Surrogate-model predictions for materials that may not exist (not calculations).

Within ML-DFT-LDA, the (110) facet of Rh3Zn2Al (P4/mmm) is found to have a surface energy γ of 2.28 J/m².

Within ML-r2SCAN+rVV10, the (100) facet of C4H6Ag2F6O7S2 (P-1) is found to have a surface energy γ of 0.20 J/m².